Estimates for ideal, clean interfaces

- Pm-3m PrMg(100) on Pm-3m Rb3AuO(100): ML-r2SCAN+rVV10 (remark: this method failed a lab check: work of separation) work of separation 0.98 J/m²
- Fm-3m Al(111) on P4132 Nb3Al2C(100): ML-r2SCAN+rVV10 work of separation 3.32 J/m²